Calculated results with some random noise added

Task: estimate the approximate HSE06 result for a complex of magnesium in place of one hafnium atom and a F_i interstitial in monoclinic HfO2 (remark: Mg_Hf–F_i(-1) can rearrange into a lower defect; Mg_Hf–F_i can rearrange into a lower defect; the host may rearrange around F_i(0); F_i can rearrange into a lower defect).
Answer: binding energy (positive if they attract) (between neutral defects) 0.82 eV